1. (100) CaHf2BeZn3Ni3 surface (Cmmm): ML-r2SCAN meta-GGA surface energy 1.5 J/m2
2. silicon-boron-nitrogen-oxygen glass (9 at.% Si, 58 at.% B, 26 at.% N and 7 at.% O, 2.915 g/cm3): ML-r2SCAN meta-GGA (remark: a learned potential made the glass) static dielectric constant 13
3. amorphous As6Mg8Se86: ML-r2SCAN+rVV10 (remark: a learned potential made the glass) Young's modulus 14 GPa
4. Sn0.09375Ge0.90625/ZnS0.1875Se0.75Te0.0625 on a (110) Ge substrate: ML-HSE06 with spin–orbit coupling (remark: this method failed a lab check) electron barrier from the first layer into the second 0.2 eV
5. TaMg2Rh4 (I4/mmm): ML-DFT (PBEsol) bulk modulus 172 GPa
6. W3Ru/a-Al2O3 interface: ML-r2SCAN meta-GGA (remark: a learned potential made the glass) unrelaxed work of separation 2.3 J/m²
7. Ag3Bi2SbS6 (C2/m): ML-r2SCAN meta-GGA energy of formation -0.3 eV/atom
8. amorphous Si35Ga8Te57: ML-r2SCAN+D3 (remark: a learned potential made the glass) estimated gap without tail states 1.4 eV